A fitted model's guesses for real and hypothetical materials (not first-principles results):

K10Np3B12Sb3O12 (#74) was studied in ML-r²SCAN, where its estimated band gap equals 0.60 eV. Within ML-r²SCAN, Sr3CaAg2 (#12) is found to have an estimated band gap of 0.00 eV.